Estimates, from a fitted model

Table. ML-estimated Young's modulus [gigapascals].
Ti0.54Ta0.38Nb0.04V0.04C: 503
Ti0.2Zr0.8C0.96 (Fm-3m, cubic): 410
TiCoSb0.49Sn0.51: 170
GaCoTe: 120
Gd2Ta5: 110
Ta5VS6: 190
Re2GaC: 290
Hf8C7: 440
Mg0.83N0.17B2: 290
Nd2SeB2O8: 120
Gd3SbO7: 200
Yb3V2O39: 28
Ti2N2S: 230
Ta0.71V0.29C: 504
LaO5: 58
Pt5Si2: 180